| crystal | space group | system | theory | remark | result |
|---|---|---|---|---|---|
| ordered Cu₂Cd₀.₅Zn₀.₅PtO₄ | P2, #3 | (121̄)-oriented surface | ML-r²SCAN | - | surface energy 1.1 J m⁻² |
| Ca2TcTiO6 | I4mm | - | ML-r²SCAN | - | electron effective mass m* 0.9 m0 |
| ZnBeTe2 | Pmn21 | - | ML-vdW-DF3-opt2 | - | E_form -0.4 eV/atom |
| Ge₂NaS₆Sc | C2/c, #15 | (100)-oriented surface | ML-r²SCAN | - | IP 6.1 eV |
| β-AlₓIn₁₋ₓGaO₃ (x = 0.75)/β-(AlₓGa₁₋ₓ)₂O₃ (x = 0.25) heterojunction on β-Al₀.₂₅Ga₁.₇₅O₃(2̄01) | - | - | an ML model of a dielectric-dependent hybrid with spin–orbit coupling | this method failed a lab check | CBM of β-Al₀.₅Ga₁.₅O₃ relative to β-Al₀.₇₅In₀.₂₅GaO₃ -0.2 eV |
| Ir₉Nb₂Rh | P4/mmm, #123 | - | ML-r²SCAN | - | bare plasma frequency ωpl 5.2 eV |
| O₃PbRb₂ | P6₃/mcm, #193 | - | ML-r²SCAN | - | κL (avg., isotopically pure, 300 K, r2SCAN-BTE) 2.9 W m⁻¹ K⁻¹ |
| SrMg₂As₂(0001)/LaTaO₄(001) stack | - | - | ML-r2SCAN+rVV10 | this method failed a lab check | W_sep 1.1 J m⁻² |
| Fe₃Pd₂Rh | Cmmm, #65 | - | ML-r²SCAN | - | electron-phonon resistivity at 300 K 6 μΩ·cm |
| Mo₂O₁₁V₂ | P2₁/m, #11 | native vanadium interstitial | ML-HSE06 | further charges may be stable | E(+1/0) - E_VBM 2.4 eV |
| amorphous P0.7Si0.3O2.35 on GaN | - | - | ML-r2SCAN with hybrid band edges | a learned potential made the glass; this method failed a lab check | conduction band offset (P₀.₇Si₀.₃O₂.₃₅ relative to GaN) 4.7 eV |
| CaO | F-43m | (110) surface, from the bulk band edges | ML-HSE06 | - | IP 4.9 eV |